Ga$_{3}$YO$_{6}$ [P$\bar{1}$] by ML-r2SCAN => ε(0) 11.5
Tl$_{6}$SCl$_{4}$ [P4/mnc] by ML-r²SCAN and r²SCAN+rVV10 => ε(0) 20.9
LuGa$_{2}$O$_{4}$Cl [P4/mmm] by ML-r2SCAN => ε(0) 13.2
KNa$_{2}$GaO$_{3}$ [Pnma] by ML-r2SCAN => ε(0) 9.8
CsC$_{6}$O$_{3}$NH$_{4}$ [P2$_{1}$/c] by ML-PBE0 => ε(0) 4.85
Cd(OH)F [Fddd] by ML-r2SCAN => ε(0) 7.2
ZnSiAs2 [I-42d] by ML-HSEsol => ε(0) 11.8
AgScSeS [R3m] by ML-r2SCAN => ε(0) 17.2
tantalum nitride (TaN) [I4$_{1}$md] by ML-r2SCAN => ε(0) 22.4
Na$_{4}$MnBr$_{6}$ [R$\bar{3}$c] by ML-r²SCAN+U+rVV10 and HSE06 => ε(0) 7.7
NaVN2 [R3] by ML-r²SCAN and PBEsol+U => ε(0) 17.7
CsTlO$_{2}$ [C2/c] by ML-r2SCAN => ε(0) 11.1